Compound; Space group; System; Theory; Remark; Result
Mn3SnS8; R-3m, #166; T/K = 300; ML-r²SCAN+rVV10; -; isotope-pure lattice thermal conductivity (LTC) 18.0 W m-1 K-1
ZnY2O4; Fd-3m; interstitial Zn, in the growth that favours it most; ML-r²SCAN with HSE06 band edges; further charges may be stable; defect formation enthalpy with the Fermi energy at midgap -0.27 eV